These calculated values have been blurred a little, so none is exact.

The ideal work of separation (unrelaxed) obtained with approximate r2SCAN+rVV10 for monolayer h-BN on Ir(111) is about 0.65 J/m^2.
We consider the ZrO₂–crystalline NbTiN₂ interface, interfacial oxygen 7 nm⁻² (remark: a learned potential made the glass), for which the approximate r2SCAN meta-GGA work of separation W_sep without relaxation is 5.32 J/m^2.
The approximate r2SCAN meta-GGA number for the work of separation W_sep without relaxation of the HfSiO₄–crystalline HfTaC₂ interface, interfacial oxygen 4.5 nm⁻² (remark: a learned potential made the glass) is 1.47 J/m^2.
Density functional theory with approximate r2SCAN+rVV10 puts the ideal work of separation (unrelaxed) for the Pb(100)/single-layer MoSe₂ junction at 0.32 J/m^2.
Based on approximate r2SCAN meta-GGA, the work of separation W_sep without relaxation for TiSi3 on amorphous HfO2 (remark: a learned potential made the glass) is estimated at about 2.1 J/m^2.
